Provenance: each value below was estimated by a machine-learned model emulating the named method, and none was calculated or measured. Some random noise has been added.

The estimated r2SCAN result for the segregation energy (energy change on moving the dopant from inside the semiconductor to its most stable interface site) of Be on the Si sublattice at the junction of Rh2Ge (Co2Si type) and Si(001) (remark: an idealized interface) is about -2.44 eV.
Turning to the 1NN complex of a single Sr atom replacing Si with one Cr atom in place of a host Si atom in SiGe, the estimated HSE06 pair dissociation energy (energy needed to split the neutral pair into isolated neutral defects) amounts to 1.17 eV.
Going by estimated HSE06, the pair binding energy (energy of the isolated neutral defects minus that of the neutral pair) for bulk 2H-MoS2 containing Zr substituting for Mo and the F-on-S substitution as nearest neighbours should be about 1.4 eV.
Result for an extra Zr atom between lattice sites where amorphous Hf2La2O7 meets Si(001) (remark: an idealized interface; a learned potential made the glass), estimated r2SCAN level, segregation energy (minimum dopant energy over interface sites minus its energy within the semiconductor): -1.3 eV.
